Q: What does ML-r2SCAN give for Zr2IrSi [Amm2, #38]?
A: The CIE 1976 lightness is 79.0.

Q: What does ML-r2SCAN give for ZrMn28VCr2 [P-4m2, #115]?
A: The CIE 1976 lightness is 74.3.

Q: What does ML-r2SCAN give for LuZnBC [P4/nmm, #129]?
A: The CIE 1976 lightness is 75.1.

Task: estimate the ML-r2SCAN result for CsPt3O4 [Pm-3n, #223].
Answer: CIE 1976 lightness 56.7